- K2Rb2PrBe2H11 [P-1]: ML-r2SCAN m_dh* 4.6 m_0